Calculated results with some random noise added

approximate HSE06 gives interstitial H beside Cu substituting for Ga in cubic GaAs a binding energy (positive if they attract) (between neutral defects) of 2.42 eV. approximate HSE06 gives a single Ga atom replacing Hf adjacent to Sr at a site normally held by Hf in Hf0.5Zr0.5O2 in hafnia's polar orthorhombic form, with Hf and Zr in alternate (001) planes (remark: the host may rearrange around Ga_Hf–Sr_Hf(-1)) a thermodynamic charge transition level (-1/-3) from the valence band of 1.74 eV.